Neither calculated nor measured, every value below is a machine-learned model's estimate of what the named method would find. Some random noise has been added.

Turning to Sb on a host lattice site at the boundary between Si(001) and a film of TiSb (remark: an idealized interface), the ML-predicted r2SCAN segregation energy per atom (most stable interface position minus a position inside the semiconductor) amounts to -0.89 eV.
Using ML-predicted r2SCAN, we find that the segregation energy for Sn on a host lattice site at the buried interface of V-covered Si(110) (remark: an idealized interface) is -0.2 eV.
The ML-predicted r2SCAN prediction for the interface segregation energy (lowest-energy interface site minus semiconductor bulk site) of an extra Cl atom between lattice sites where alpha-FeSi2 (tetragonal) meets Si(001) (remark: an idealized interface) is -2.9 eV.
ML-predicted r2SCAN | As on the Si sublattice in the interfacial region of Cu (fcc)/Si(110) (remark: an idealized interface) | dopant segregation energy (best interface site relative to the semiconductor interior, negative if the interface is preferred) | -0.5 eV
The predicted segregation energy per dopant atom for one Zn atom in place of a host Si atom at the interface of SiGe(110) with an overlayer of PdCu3 (remark: an idealized interface), using ML-predicted r2SCAN, is about -1.3 eV.
[ML-predicted r2SCAN] The bulk-to-interface segregation energy for an extra Ti atom between lattice sites at the buried interface of ErSb-covered Si(110) (remark: an idealized interface) is -1.8 eV.
For Be at a site normally held by Si in the interfacial region of LaPd3/Si(001) (remark: an idealized interface), the interface segregation energy (referenced to the dopant inside the semiconductor, negative if the best interface site attracts it) expected from ML-predicted r2SCAN is -2.14 eV.
Result for B at a site normally held by Ge located at the Ge(110)/EuSi2 boundary (remark: an idealized interface), ML-predicted r2SCAN level, interface segregation energy (lowest-energy interface site minus semiconductor bulk site): -1.0 eV.
